Approximate values from a learned model for materials that may not exist (not simulated directly).

According to ML-r2SCAN, Ba₃Rh₆PtB₂ (R-3m, #166) has a predicted bandgap energy of 0.00 eV. At the ML-r2SCAN level, RhTi₂Se₄ (C2/m, #12) shows a predicted bandgap energy of 0.00 eV. At the ML-r2SCAN level, Hf₂CN (P4/mmm, #123) shows a predicted bandgap energy of 0.00 eV. According to ML-r2SCAN, Ba₉Li₂Cu₈O₂₁ (I4/mmm, #139) has a predicted bandgap energy of 0.00 eV. According to ML-r2SCAN, La₄GeSb (P-1, #2) has a predicted bandgap energy of 0.00 eV. At the ML-r2SCAN level, Y₂PIrPd (R3, #146) shows a predicted bandgap energy of 0.00 eV. At the ML-r²SCAN+rVV10 level, Sc2S3 (I41md) shows a predicted bandgap energy of 1.14 eV. According to ML-r2SCAN, YCu₂Au₄Al (R-3m, #166) has a predicted bandgap energy of 0.00 eV. At the ML-r²SCAN+rVV10 level, Pb2Ac2O7 (Imma) shows a predicted bandgap energy of 1.05 eV. At the ML-r²SCAN+rVV10 level, Cs₁₅PPbS₇ (P2₁, #4) shows a predicted bandgap energy of 1.13 eV. At the ML-r²SCAN+rVV10 level, N₄Pt₂Au₃Bi (I4/mmm, #139) shows a predicted bandgap energy of 0.00 eV. According to ML-r2SCAN, SrLaY₂Pb₂ (Amm2, #38) has a predicted bandgap energy of 0.00 eV.